Estimates, from a fitted model

Each compound, then its ML-estimated enthalpy of formation ΔH_f [eV/atom]
F$_3$OPa is -3.95
P$_2$Pu is -1.06
Co$_2$O$_5$Th is -2.32
Np$_2$S$_5$ is -1.55
Pt$_4$Pu$_3$ (R$\bar{3}$) is -1.02
Cs$_2$S$_7$Th$_3$ is -2.15
Th2BN3 is -1.65
Pd$_{11}$Th$_3$ is -0.84